Learned estimates of DFT results:

ML-r2SCAN+rVV10 shifted to the HSE06 gap predicts that CsRbPbSe$_2$ (P2$_1$2$_1$2$_1$) has an onset of direct absorption at 1 per μm of 2.5 eV.
ML-r2SCAN+rVV10 shifted to the HSE06 gap predicts that CsCrTl$_2$Br$_4$ (P2/m) has an onset of direct absorption at 1 per μm of 2.4 eV.